Machine-learning estimates, not calculations

the Li(110)/berlinite-type AlPO₄(101̄2) interface was studied in ML-r2SCAN+rVV10 (remark: this method failed a lab check: a work of adhesion's change between two substrates), where its work of separation equals 1.8 J/m².